Estimated by a model fitted to DFT

[ML-estimated r2SCAN+rVV10] HfO2(100) [P42/nmc] with a BaSnO3(110) [Pm-3m] overlayer: work per unit area to separate the interface into two free surfaces = 2 J m⁻²
[ML-estimated r2SCAN+rVV10] SiSe2(110) [Ibam] with a CuAl(001) [C2/m] overlayer (remark: this method failed a lab check: work of separation): work per unit area to separate the interface into two free surfaces = 0.7 J m⁻²
[ML-estimated r2SCAN+rVV10] ZrO2(110) (polar orthorhombic hafnia structure)/Ce(001) interface (remark: this method failed a lab check: a work of adhesion's change between two substrates): reversible work per unit area to separate the interface into two free surfaces = 1.9 J m⁻²
[ML-estimated r2SCAN+rVV10] CuGaS2(101) [I-42d] with a SrCl2(111) [Fm-3m] overlayer: work per unit area to separate the interface into two free surfaces = 0.3 J m⁻²
[ML-estimated r2SCAN+rVV10] BiOI(001) [P4/nmm] with a Ti3AlC(110) [Pm-3m] overlayer (remark: this method failed a lab check: work of separation): work per unit area to separate the interface into two free surfaces = 1.3 J m⁻²
[ML-estimated r2SCAN+rVV10] P4/nmm ZrSiSe(001) on Fm-3m Co(110): work per unit area to separate the interface into two free surfaces = 1.5 J m⁻²
[ML-estimated r2SCAN+rVV10] CrB(010) [Cmcm] with a Sn(101) [I41/amd] overlayer: work per unit area to separate the interface into two free surfaces = 3.1 J m⁻²
[ML-estimated r2SCAN+rVV10] Ba3MgNb2O9(0001) [P-3m1] with a FeAs2(010) [Pnnm] overlayer: work per unit area to separate the interface into two free surfaces = 0.6 J m⁻²
[ML-estimated r2SCAN+rVV10] Pm-3n V3Ge(100) on R-3m KErS2(0001) (remark: this method failed a lab check: work of separation): work per unit area to separate the interface into two free surfaces = 0.4 J m⁻²
[ML-estimated r2SCAN+rVV10] Fd-3m NdMg2(100) on Cmcm ZrGe2(010): work per unit area to separate the interface into two free surfaces = 2.7 J m⁻²
[ML-estimated r2SCAN+rVV10] Re(10-11) [P63/mmc] with a ScPd3(110) [Pm-3m] overlayer: work per unit area to separate the interface into two free surfaces = 4.2 J m⁻²
[ML-estimated r2SCAN+rVV10] CdSiAs2(110) [I-42d] with a CuAlO2(10-10) [P63/mmc] overlayer: work per unit area to separate the interface into two free surfaces = 0.6 J m⁻²